These calculated values have been blurred a little, so none is exact

Ge, Si–N defect pair (Si(Ge)–N(Ge)) by approximate HSE06 hybrid DFT -> binding energy (positive if bound) for neutral pair from neutral constituents 0.15 eV
4H-SiC, Si–S defect pair (Si(C)–S(C)) by approximate HSE06 hybrid DFT -> binding energy (positive if bound) for (S(C)–Si(C))⁰ formed from S(C)⁰ + Si(C)⁰ -0.03 eV
Si, O–In defect pair (O(i)–In(Si)) by approximate HSE06 hybrid DFT -> binding energy (positive if bound) for (In(Si)–O(i))⁻ formed from In(Si)⁻ + O(i)⁰ 0.08 eV
GaN, Mn–Ca defect pair (Mn(Ga)–Ca(Ga)) by approximate HSE06 hybrid DFT -> binding energy (positive if bound) for (Ca(Ga)–Mn(Ga))⁰ formed from Ca(Ga)⁻ + Mn(Ga)⁺ 1.2 eV